Calculated results with some random noise added

Crystal  Space group  System  Theory  Remark  Result
α-Al2O3  R-3c  C on O's site next to Ge on Al's site  approximate HSE06 hybrid DFT  C_O–Ge_Al(+5) may not be converged; C_O(+4) may not be converged  binding energy (positive if they attract) (C_O(+4) + Ge_Al(+1) → C_O–Ge_Al(+5)) -1.66 eV
wurtzite beryllium oxide  P6_3mc, No. 186  (v(Be) + v(Be)) complex  approximate HSE06 hybrid DFT  v_Be–v_Be can rearrange into a lower defect  binding energy (positive if they attract) (between neutral defects) 0.72 eV
beta-silicon nitride  -  (O(i) + O(i)) complex  approximate HSE06 hybrid DFT  O_i–O_i can rearrange into a lower defect  binding energy (positive if they attract) (O_i(-1) + O_i(0) → O_i–O_i(-1)) 1.9 eV
ZrSiO4  I41/amd  F on O's site next to P on Si's site  approximate HSE06 hybrid DFT  some electrons of F_O–P_Si(-4) may be the host's own; the host may rearrange around F_O(-1); some electrons of P_Si(-3) may be the host's own  binding energy (positive if they attract) (F_O(-1) + P_Si(-3) → F_O–P_Si(-4)) 1.28 eV
4H-silicon carbide  -  (F(i) + N(C)) complex  approximate HSE06 hybrid DFT  -  binding energy (positive if they attract) (N_C(+1) + F_i(+1) → N_C–F_i(+2)) -0.31 eV
zinc-blende SiGe  -  (v(Si) + P(Ge)) complex, compositionally ordered alloy  approximate HSE06 hybrid DFT  -  binding energy (positive if they attract) (Fermi level at the conduction band's bottom) 1.23 eV
silicon  -  (Zn(Si) + C(Si)) complex  approximate HSE06 hybrid DFT  -  binding energy (positive if they attract) (C_Si(0) + Zn_Si(0) → C_Si–Zn_Si(0)) 0.74 eV
wurtzite GaN  P63mc  Li on Ga's site next to interstitial F  approximate HSE06 hybrid DFT  Li_Ga–F_i can rearrange into a lower defect; F_i can rearrange into a lower defect  binding energy (positive if they attract) (Li_Ga(-1) + F_i(0) → Li_Ga–F_i(-1)) 2.53 eV
tetragonal strontium titanate  I4/mcm, No. 140  (Nb(Ti) + Al(Ti)) complex  approximate HSE06 hybrid DFT  sensitive to the host's soft mode; the perfect host can distort, which the reference lacks  binding energy (positive if they attract) (Fermi level at mid-gap) -0.04 eV
monoclinic hafnium oxide  -  (Mg(Hf) + Mg(Hf)) complex  approximate HSE06 hybrid DFT  the host may rearrange around Mg_Hf–Mg_Hf(0)  binding energy (positive if they attract) (between neutral defects) 1 eV
magnesium oxide  -  (Ga(Mg) + F(O)) complex  approximate HSE06 hybrid DFT  -  binding energy (positive if they attract) (between neutral defects) 2.39 eV
m-zirconia  -  (Sc(Zr) + C(O)) complex  approximate HSE06 hybrid DFT  -  binding energy (positive if they attract) (between neutral defects) 2.96 eV
tetragonal hafnium silicate  I4_1/amd, No. 141  (P(Si) + La(Hf)) complex  approximate HSE06 hybrid DFT  -  binding energy (positive if they attract) (between neutral defects) 6.78 eV
C  Fd-3m  S on C's site next to Sn on C's site  approximate HSE06 hybrid DFT  -  binding energy (positive if they attract) (S_C(+2) + Sn_C(0) → S_C–Sn_C(+2)) -1.17 eV
aluminum nitride  -  (N(i) + Ge(Al)) complex  approximate HSE06 hybrid DFT  -  binding energy (positive if they attract) (Ge_Al(-1) + N_i(-1) → Ge_Al–N_i(-2)) 1.42 eV
α-quartz silica  -  (S(O) + Ga(Si)) complex  approximate HSE06 hybrid DFT  -  binding energy (positive if they attract) (Ga_Si(+1) + S_O(+1) → Ga_Si–S_O(+2)) 3.91 eV